Estimated by a model fitted to DFT

{"formula": "Fd-3m YNi2(100) on Pm-3m K3AuO(110)", "xc": "ML-predicted r2SCAN+rVV10", "remark": "this method failed a lab check: work of separation", "work of separation per unit area [J/m2]": 1.7}
{"formula": "tetragonal V₃S(100) on an orthorhombic Nb₂B₃(010) substrate", "xc": "ML-predicted r2SCAN+rVV10", "work of separation per unit area [J/m2]": 4.6}